Neural-network predictions for real and hypothetical materials

At the ML-DFT-r2SCAN level, Ti2Ni3PdPt3 (No. 38) shows a DOS(EF) of 0.44 per eV per atom. According to ML-DFT-r2SCAN, SrCa14Mg (P4/mmm) has a DOS(EF) of 1.2 per eV per atom. According to ML-DFT-r2SCAN, Ba3CaAl2Zn2Rh (Cm) has a DOS(EF) of 0.7 per eV per atom. At the ML-DFT-r2SCAN level, Sc11Nb8C19 (No. 160) shows a DOS(EF) of 0.23 per eV per atom.